Machine-learning estimates, not calculations

formula  functional  remark  result
tantalum(110)/rock salt-structured sodium fluoride (110)  ML-predicted r2SCAN+rVV10  this method failed a lab check: a work of adhesion's change between two substrates  separation work 1.02 J/m²
P6$_3$/mmc Ta$_3$AlC$_2$(0001) deposited on P4/mmm thallium tetrafluoroaluminate (001)  ML-predicted r2SCAN+rVV10  this method failed a lab check: work of separation  ideal work of separation (W$_{sep}$) 0.62 J/m²
Im$\bar{3}$m sodium(100) deposited on P4$_3$2$_1$2 yttrium pyrogermanate (001)  ML-predicted r2SCAN+rVV10  this method failed a lab check: work of separation  ideal work of separation (W$_{sep}$) 0.77 J/m²
cerium(001)/C-terminated tungsten carbide-structured tungsten carbide (0001)  ML-predicted r2SCAN+rVV10  this method has passed no lab check, and failed one on pairs that react  separation work 6.13 J/m²